Machine-learning estimates, not calculations

## rhombohedral zinc metatitanate (0001)/rhombohedral RbSmSe₂ (0001) interface
ML-predicted r²SCAN+rVV10 results
work per unit area to separate the interface into two free surfaces: 0.47 J m⁻²

## fcc aluminum (100)/cubic potassium hexachloroplatinate (100) interface
ML-predicted r²SCAN+rVV10 results
remark: this method failed a lab check: work of separation
work per unit area to separate the interface into two free surfaces: 0.28 J m⁻²

## Pm-3m MgPd(100) on Pmn21 TaIrTe4(001)
ML-predicted r²SCAN+rVV10 results
work per unit area to separate the interface into two free surfaces: 1.34 J m⁻²

## Zr(0001) on Ga-ended Ti2GaC(0001) (211 MAX structure)
ML-predicted r²SCAN+rVV10 results
remark: this method has passed no lab check, and failed one on pairs that react
reversible work per unit area to separate the interface into two free surfaces: 3.68 J m⁻²

## C2/c SrAl4O7(100) on P312 SrGeTeO6(11-20)
ML-predicted r²SCAN+rVV10 results
work per unit area to separate the interface into two free surfaces: 1.66 J m⁻²

## L10 platinum manganese (110)/hexagonal niobium disilicide (0001) interface
ML-predicted r²SCAN+rVV10 results
work per unit area to separate the interface into two free surfaces: 3.72 J m⁻²

## hexagonal yttrium diboride (11-20)/orthorhombic bismuth sulfide (100) interface
ML-predicted r²SCAN+rVV10 results
remark: this method failed a lab check: work of separation
work per unit area to separate the interface into two free surfaces: 2.26 J m⁻²

## cubic SrTl (111)/silica (001) (P4₁2₁2) interface
ML-predicted r²SCAN+rVV10 results
remark: this method failed a lab check: work of separation
work per unit area to separate the interface into two free surfaces: 2.54 J m⁻²

## fluorite-type praseodymium dihydride (110)/rhombohedral RbSmO₂ (10-14) interface
ML-predicted r²SCAN+rVV10 results
remark: this method failed a lab check: work of separation
work per unit area to separate the interface into two free surfaces: 0.99 J m⁻²

## cubic TmAu (100)/orthorhombic antiperovskite Ba₃GeO (010) interface
ML-predicted r²SCAN+rVV10 results
remark: this method failed a lab check: work of separation
work per unit area to separate the interface into two free surfaces: 1.34 J m⁻²

## hexagonal hafnium (10-11)/hexagonal tungsten diboride (0001) interface
ML-predicted r²SCAN+rVV10 results
work per unit area to separate the interface into two free surfaces: 5.88 J m⁻²

## orthorhombic distrontium germanide (001)/tetragonal Rb₂HgO₂ (101) interface
ML-predicted r²SCAN+rVV10 results
work per unit area to separate the interface into two free surfaces: 0.84 J m⁻²